Estimated by a model fitted to DFT

Pbam Ru5Si3(010)/I-42d CuGaS2(101) by estimated r²SCAN+rVV10 (remark: this method failed a lab check: work of separation) -> interfacial work of separation 1.96 J/m^2